Estimated by a model fitted to DFT

Pd(001) on YF3(001) (β-YF3 structure) by ML-estimated r2SCAN+rVV10 (remark: this method failed a lab check: a work of adhesion's change between two substrates) => work of separation 0.8 J m⁻²
film of orthorhombic Hf3AlN(001) on body-centered cubic lithium(110) by ML-estimated r2SCAN+rVV10 => work of separation 1.9 J m⁻²
film of hexagonal indium nitride (0001)A on trigonal SrMg2N2(0001) by ML-estimated r2SCAN+rVV10 => work of separation 2.5 J m⁻²
film of tetragonal molybdenum dioxide (101) on tetragonal lanthanum copper oxyselenide (100) by ML-estimated r2SCAN+rVV10 (remark: this method failed a lab check: work of separation) => work of separation 1.5 J m⁻²
film of tetragonal Cr5B3(001) on cubic scandium monosulfide (100) by ML-estimated r2SCAN+rVV10 => work of separation 3.1 J m⁻²
film of normal spinel magnesium indium sulfide (100) on spinel magnesium scandium sulfide (100) by ML-estimated r2SCAN+rVV10 => work of separation 1.8 J m⁻²
film of orthorhombic Ru5Si3(110) on rhombohedral nickel carbide (10-14) by ML-estimated r2SCAN+rVV10 => work of separation 4.4 J m⁻²
film of hexagonal tantalum diboride (10-11) on tetragonal Sr4P2O(101) by ML-estimated r2SCAN+rVV10 (remark: this method failed a lab check: work of separation) => work of separation 1.3 J m⁻²
Cmcm NiB(110) on P63mc ZnS(10-10) by ML-estimated r2SCAN+rVV10 (remark: this method failed a lab check: work of separation) => work of separation 1.4 J m⁻²
film of L12 VRh3(110) on α-GaF3(01-12) by ML-estimated r2SCAN+rVV10 (remark: this method failed a lab check: work of separation) => work of separation 1.5 J m⁻²
film of orthorhombic perovskite barium titanate (100) on tetragonal cadmium silicon arsenide (101) by ML-estimated r2SCAN+rVV10 => work of separation 0.5 J m⁻²
film of rhombohedral antimony(0001) on hexagonal tantalum disulfide (0001) by ML-estimated r2SCAN+rVV10 => work of separation 0.4 J m⁻²
P4/nmm ZrS(001) on Pbca HfO2(010) by ML-estimated r2SCAN+rVV10 (remark: this method failed a lab check: work of separation) => work of separation 1.8 J m⁻²
Fm-3m Rh(100) on Fd-3m MgAl2O4(100) by ML-estimated r2SCAN+rVV10 (remark: this method failed a lab check: work of separation) => work of separation 1.6 J m⁻²
film of tetragonal Ta2Se(001) on tetragonal lanthanum oxybromide (001) by ML-estimated r2SCAN+rVV10 (remark: this method failed a lab check: work of separation) => work of separation 0.3 J m⁻²
film of orthorhombic titanium digermanide (111) on half-Heusler NdPdBi(110) by ML-estimated r2SCAN+rVV10 (remark: this method failed a lab check: work of separation) => work of separation 1.6 J m⁻²
film of zinc-blende silver iodide (110) on cubic ruthenium monosilicide (110) by ML-estimated r2SCAN+rVV10 => work of separation 1.2 J m⁻²
Fd-3m LiZn(100) on I4/mcm W5Si3(100) by ML-estimated r2SCAN+rVV10 => work of separation 2.4 J m⁻²
film of tetragonal rubidium azide (001) on cubic gallium nitride (110) by ML-estimated r2SCAN+rVV10 => work of separation 0.8 J m⁻²
film of hexagonal ScAl3C3(0001) on hexagonal CaIn2P2(0001) by ML-estimated r2SCAN+rVV10 => work of separation 1.4 J m⁻²
film of silicon carbide (111)A (F-43m) on β-Zr2N2S(0001) by ML-estimated r2SCAN+rVV10 => work of separation 4.1 J m⁻²
Pnma Cr3C(010) on P42/mnm IrO2(100) by ML-estimated r2SCAN+rVV10 => work of separation 6.1 J m⁻²
monazite-structured lanthanum phosphate (001)–tantalum(110) interface by ML-estimated r2SCAN+rVV10 (remark: this method failed a lab check: a work of adhesion's change between two substrates) => work of separation 1.2 J m⁻²
film of cubic LuMg(110) on cubic zinc sulfide (110) by ML-estimated r2SCAN+rVV10 (remark: this method failed a lab check: work of separation) => work of separation 2.1 J m⁻²
film of α-Al(110) on WC-type zirconium monotelluride (10-10) by ML-estimated r2SCAN+rVV10 => work of separation 0.7 J m⁻²
film of orthorhombic LaRh(010) on cubic silver oxide (110) by ML-estimated r2SCAN+rVV10 (remark: this method failed a lab check: work of separation) => work of separation 3.2 J m⁻²
film of hexagonal close-packed osmium(0001) on body-centered cubic lithium(111) by ML-estimated r2SCAN+rVV10 => work of separation 2.7 J m⁻²
Fm-3m Cu(110) on Ibam Ba2ZnBi2(010) by ML-estimated r2SCAN+rVV10 (remark: this method failed a lab check: work of separation) => work of separation 1.4 J m⁻²
anti-CdI2-structured tantalum hemicarbide (01−11)–cobalt aluminide (110) interface by ML-estimated r2SCAN+rVV10 (remark: this method has passed no lab check, and failed one on pairs that react) => work of separation 3.8 J m⁻²
film of cubic iridium(111) on ε-Ni3N(10-11) by ML-estimated r2SCAN+rVV10 => work of separation 4.5 J m⁻²
film of cubic boron arsenide (111)B on rhombohedral RbHoO2(0001) by ML-estimated r2SCAN+rVV10 => work of separation 0.5 J m⁻²
film of cubic TiIr3(110) on orthorhombic antimony trisulfide (101) by ML-estimated r2SCAN+rVV10 (remark: this method failed a lab check: work of separation) => work of separation 2.8 J m⁻²